These calculated values have been blurred a little, so none is exact.

For the single-vacancy formation energy of diffusion of the Pt_Cu-v_Cu complex in copper, approximate r2SCAN meta-GGA yields 0.76 eV.
Estimated barrier height for electrons going from ZrO2 to InPS4 for zirconia(111) (Fm-3m) covered by InPS4(100) (I-4) (approximate r2SCAN+rVV10 with HSE06 band edges): about -0.67 eV.
System: diffusion of the Ca_Ga-v_Ga complex in gallium nitride (q = -4) (remark: The guest and the vacancy have formal charges of one sign, so they may repel, and be kept together only by the definition); functional: approximate r2SCAN meta-GGA; upper-bound migration barrier for 3D percolation: 2.3 eV.
Question: For Fm-3m Rh(111) on C2/c CaGa4O7(100) (remark: this method failed a lab check: a barrier's change between two metals on one substrate), what is the n-SBH in approximate r2SCAN+rVV10 with HSE06 band edges? Answer: 1.78 eV.
